Machine-learning estimates, not calculations

zinc-blende AlSb(110) on orthorhombic ThSe2(101) | ML-predicted r²SCAN+rVV10 | work of separation 0.7 J/m²
delafossite PtCoO2(01-12) on β-Ta2N(10-10) | ML-predicted r²SCAN+rVV10 | work of separation 3.3 J/m²
MAX-phase Ti2AlN(10-10) on cubic GaSb(110) | ML-predicted r²SCAN+rVV10 (remark: this method failed a lab check: work of separation) | work of separation 1 J/m²
orthorhombic CuTe(001) on orthorhombic Ca3AsN(110) | ML-predicted r²SCAN+rVV10 (remark: this method failed a lab check: work of separation) | work of separation 0.7 J/m²
tetragonal Ga2Te5(100) on rhombohedral RbYS2(0001) | ML-predicted r²SCAN+rVV10 | work of separation 0.3 J/m²
CoAl(110) on Ta2C(01−11) (anti-CdI2 structure) | ML-predicted r²SCAN+rVV10 (remark: this method has passed no lab check, and failed one on pairs that react) | work of separation 3.8 J/m²
TaN(11-20) [P-62m] on cubic ErSb(100) | ML-predicted r²SCAN+rVV10 | work of separation 1.3 J/m²
rhombohedral Ti2O3(0001) on tetragonal VNi3(112) | ML-predicted r²SCAN+rVV10 | work of separation 2.7 J/m²
Cmcm HfTe5(010) on Fm-3m Co2FeAl(111) | ML-predicted r²SCAN+rVV10 | work of separation 1.8 J/m²
Ti(0001) on C(110) (diamond structure) | ML-predicted r²SCAN+rVV10 (remark: this method failed its lab check) | work of separation 6.4 J/m²
hexagonal TaS2(0001) on cubic NiAl(110) | ML-predicted r²SCAN+rVV10 | work of separation 1.4 J/m²
Fe(110)/Ti-ended Ti2SC(0001) | ML-predicted r²SCAN+rVV10 (remark: this method has passed no lab check, and failed one on pairs that react) | work of separation 4.6 J/m²
trigonal Ta2C(10-10) on tetragonal NbP(101) | ML-predicted r²SCAN+rVV10 | work of separation 4.8 J/m²
fcc Ni(110) on loellingite FeAs2(010) | ML-predicted r²SCAN+rVV10 (remark: this method failed a lab check: work of separation) | work of separation 2.7 J/m²
hexagonal Hf(0001) on orthorhombic PtGe2(110) | ML-predicted r²SCAN+rVV10 | work of separation 3.4 J/m²
β-Mo2N(001) on pyrite-type PdAs2(100) | ML-predicted r²SCAN+rVV10 | work of separation 2.7 J/m²
orthorhombic ZnGeN2(010) on orthorhombic GeSe(001) | ML-predicted r²SCAN+rVV10 | work of separation 1 J/m²
tetragonal WSi2(101) on tetragonal TiH2(101) | ML-predicted r²SCAN+rVV10 | work of separation 2.6 J/m²
Cmcm CaSO4(100) on F-43m HoNiSb(110) | ML-predicted r²SCAN+rVV10 | work of separation 0.9 J/m²
P63/mmc Hf(10-11) on Fm-3m Ag(111) | ML-predicted r²SCAN+rVV10 | work of separation 2.9 J/m²
orthorhombic Pd7Se4(110) on 1T'-MoTe2(001) | ML-predicted r²SCAN+rVV10 | work of separation 1 J/m²
Ir(111)/Sn-ended CaSnO3(010) | ML-predicted r²SCAN+rVV10 (remark: this method failed a lab check: a work of adhesion's change between two substrates) | work of separation 2 J/m²
bcc V(110) on cubic BAs(110) | ML-predicted r²SCAN+rVV10 (remark: this method failed a lab check: work of separation) | work of separation 3.7 J/m²
P4/mmm MnIr(101) on Fm-3m Rh(111) | ML-predicted r²SCAN+rVV10 | work of separation 5.2 J/m²
tetragonal Mo5Si3(110) on hexagonal Cr2AlC(0001) | ML-predicted r²SCAN+rVV10 | work of separation 5.1 J/m²
cubic LaAlO3(100) on rhombohedral PrAlO3(01-12) | ML-predicted r²SCAN+rVV10 | work of separation 2.4 J/m²
rock-salt GdSb(100) on trigonal TiSe2(0001) | ML-predicted r²SCAN+rVV10 | work of separation 1.2 J/m²
tetragonal W5Si3(100) on orthorhombic Nb5B6(010) | ML-predicted r²SCAN+rVV10 | work of separation 3.3 J/m²
orthorhombic YGe3(010) on rhombohedral NaHoS2(0001) | ML-predicted r²SCAN+rVV10 (remark: this method failed a lab check: work of separation) | work of separation 1 J/m²
cubic GaSb(111)B on trigonal MgBe2N2(0001) | ML-predicted r²SCAN+rVV10 | work of separation 0.4 J/m²
F-43m ZnTe(110) on I-42m Cu2HgGeS4(110) | ML-predicted r²SCAN+rVV10 | work of separation 0.6 J/m²
cubic Laves phase PrPt2(110) on tetragonal TlInSe2(110) | ML-predicted r²SCAN+rVV10 (remark: this method failed a lab check: work of separation) | work of separation 1.6 J/m²